{"compound": "MgCO₃(101̄4)–Ta(110) interface", "method": "ML-r²SCAN+rVV10 with HSE06 band edges", "electron barrier [eV]": 2.25}
{"compound": "CaO(001)–Cu(001) interface", "method": "ML-r²SCAN+rVV10 with HSE06 band edges", "electron barrier [eV]": 2.62}
{"compound": "MgWO₄(010)–Co(0001) interface", "method": "ML-r²SCAN+rVV10 with HSE06 band edges", "electron barrier [eV]": 0.75}
{"compound": "PbWO₄(101)–Y(0001) interface", "method": "ML-r²SCAN+rVV10 with HSE06 band edges", "electron barrier [eV]": 1.04}